Estimates for ideal, clean interfaces

compound  method  remark  result
Mg(0001)/ZrSi₂(001) (C49 type)  ML-r²SCAN+rVV10  this method has passed no lab check, and failed one on pairs that react  reversible work per unit area to separate the interface into two free surfaces 1.89 J/m2
orthorhombic ZrPtGe(001)/cubic YNi₂(111) interface  ML-r²SCAN+rVV10  -  work per unit area to separate the interface into two free surfaces 3.38 J/m2